Machine-learning estimates, not calculations

[ML-estimated HSE06] monoclinic HfO2, complex of Nb on the Hf site and a C interstitial (remark: shallow levels aren't counted): energy of the -2/-3 transition above the valence band top = 5.04 eV
[ML-predicted HSE06] 4H-SiC, Ge on the Si sublattice in the first coordination shell of substitutional Ga on the C site (remark: shallow levels aren't counted): energy of the 0/-1 transition above the valence band top = 1.29 eV
[estimated r2SCAN] diamond, Cl_C + V_C complex in the +1 charge state: rate-limiting migration barrier = 6.92 eV
[ML-predicted HSE06] α-Al2O3 in R-3c, substitutional Cl on the O site immediately neighbouring a single C interstitial (remark: shallow levels aren't counted): thermodynamic +3/+2 level above the valence band = 2.14 eV
[estimated HSE06] cubic Y2O3 in Ia-3, first-neighbour pair formed by an extra C atom between lattice sites and Si on the O sublattice: complex binding energy for total charge +2 = 3.71 eV
[surrogate HSE06] crystalline InGaZnO4, with Ga and Zn ordered in rows, H interstitial immediately neighbouring Ca occupying one In site: neutral-state association energy = 3.24 eV
[surrogate HSE06] wurtzite BeO, 1NN complex of Na at a site normally held by Be with C at an interstitial site (remark: shallow levels aren't counted): +1/0 level relative to the VBM = 4.06 eV
[surrogate HSE06] alpha-quartz GeO2, nearest-neighbor pair of a H_i interstitial and C on the Ge site: equilibrium binding energy at the conduction band's bottom = 1.66 eV
[ML-estimated r2SCAN] zinc-blende CdTe, diffusing La interstitials [+3]: rate-limiting migration barrier = 1.02 eV
[ML-predicted HSE06] Hf0.5Zr0.5O2 in hafnia's polar orthorhombic form, with Hf and Zr in alternate (001) planes, first-neighbour pair formed by Li substituting for Zr and W substituting for Zr: defect-pair binding energy for Li_Zr(-3) + W_Zr(-3) → Li_Zr–W_Zr(-6) = -1.01 eV
[surrogate HSE06] zinc-blende GaP in F-43m, Ge on Ga's site next to a vacancy of P (remark: shallow levels aren't counted): transition level above valence band (+2/0) = 0.78 eV
[ML-estimated HSE06] HfSiO4 in I41/amd, P at a site normally held by Si in the first coordination shell of substitutional Ag on the Si site (remark: shallow levels aren't counted): (+2/+1) level measured from the valence band maximum = 0.32 eV